# Learned estimates of DFT results for possibly hypothetical materials (not calculations)

We ran ML-r2SCAN on SrAl3Cr3O10 (space group P-4) and found that its electron band mass is 6.7 m_0. When ordered Zn0.25Cd0.75S (space group P-43m) is calculated with ML-r2SCAN, without spin-orbit coupling, over all directions, the electron band mass is 0.176 m_0. We ran ML-r2SCAN on Na4ScCr16Ga3S32 (space group P1) and found that its electron band mass is 2.8 m_0. We ran ML-r2SCAN+U on Mg2VS3 (space group P42cm) and found that its electron band mass is 1.67 m_0. We ran ML-r2SCAN on BaAlS3 (space group Cmc21) and found that its electron band mass is 1.41 m_0. When ZrOSe (space group P213) is calculated with ML-HSE06 with spin-orbit coupling where it matters, over all directions, the electron band mass is 1.13 m_0. When C20H30N2O6P2 (space group P-1) is calculated with ML-r2SCAN+rVV10, the electron band mass is 7.2 m_0. When AgCuAl2S4 (space group P1) is calculated with ML-r2SCAN, without spin-orbit coupling, over all directions, the electron band mass is 0.265 m_0. When LiRuThS3 (space group P-1) is calculated with ML-r2SCAN, the electron band mass is 1.15 m_0. We ran ML-r2SCAN+rVV10 on SrSnO2 (space group R-3m) and found that its electron band mass is 0.45 m_0. We ran ML-r2SCAN+U on Zr2ZnNi3O8 (space group P21) and found that its electron band mass is 2.76 m_0. When KNbO2 (space group R3m) is calculated with ML-r2SCAN, the electron band mass is 1.39 m_0. When Nd4O5Se (space group P-3m1) is calculated with ML-r2SCAN, the electron band mass is 0.73 m_0. When Ag2GaAlTe4 (space group I-4) is calculated with ML-r2SCAN+rVV10, the electron band mass is 0.127 m_0. We ran ML-r2SCAN+rVV10, without spin-orbit coupling, over all directions on CsY2AgS4 (space group Cmcm) and found that its electron band mass is 0.76 m_0. We ran ML-r2SCAN on Ag2MgSnS4 (space group P63mc) and found that its electron band mass is 0.185 m_0.